Estimates for ideal, clean interfaces

| Crystal | Method | Remark | Work of separation [J/m²] |
|---|---|---|---|
| P-6m2 TaN(10-11) on P-6m2 WC(10-10) | ML-predicted r²SCAN+rVV10 | - | 5.33 |
| ErMg(110)/LaNi2(110) | ML-predicted r²SCAN+rVV10 | - | 2.69 |
| TiTe2(0001)/Ni3N(0001) | ML-predicted r²SCAN+rVV10 | - | 1.71 |
| V3Sn(100)/PtCoO2(11-20) | ML-predicted r²SCAN+rVV10 | - | 3.97 |
| Ta3Al2C(110)/Mo3Te4(11-20) | ML-predicted r²SCAN+rVV10 | - | 2.31 |
| NdGa2(0001)/Tb(10-10) | ML-predicted r²SCAN+rVV10 | - | 2.83 |
| La(111) on YB-ended YB2(11−21) (aluminium diboride structure) | ML-predicted r²SCAN+rVV10 | this method has passed no lab check, and failed one on pairs that react | 2.5 |
| Ti2AlC(0001)/TaB2(10-11) | ML-predicted r²SCAN+rVV10 | - | 4.62 |
| I4/mcm Fe2B(101) on P63/mmc Lu(0001) | ML-predicted r²SCAN+rVV10 | - | 3.8 |
| P63/mmc Sr(10-10) on R-3m PdCoO2(0001) | ML-predicted r²SCAN+rVV10 | - | 4.59 |
| AlTaO4(010)/SrCaGe(100) | ML-predicted r²SCAN+rVV10 | - | 1.33 |
| cubic TaN(100)/bcc W(110) | ML-predicted r²SCAN+rVV10 | - | 4.14 |
| Sn(101)/CuInS2(101) | ML-predicted r²SCAN+rVV10 | this method failed a lab check: work of separation | 0.77 |
| P6/mmm VB2(10-12) on I-42d CdSnAs2(100) | ML-predicted r²SCAN+rVV10 | this method failed a lab check: work of separation | 2 |
| Cc Cu2GeS3(010) on F-43m TaRuSb(110) | ML-predicted r²SCAN+rVV10 | - | 2.01 |
| P63/mmc MnTe(10-10) on Fm-3m MgO(100) | ML-predicted r²SCAN+rVV10 | - | 0.29 |